Calculated results with some random noise added

According to approximate HSE06, substitutional Y on the Hf site directly beside Sc on the Hf sublattice in monoclinic HfO2 has a binding energy (Fermi level at the conduction band's bottom) of -0.02 eV.